Output of a DFT surrogate.

Crystal; Functional; Remark; Cation coordination number (mean)
amorphous SiAlBOxNy (Si:Al:B = 64:26:10, O:N = 61:39); ML-r2SCAN+rVV10; a learned potential made the glass; 3.95
amorphous SiZrOxNy (Si:Zr = 93:7, O:N = 78:22); ML-r2SCAN+rVV10; a learned potential made the glass; 4.08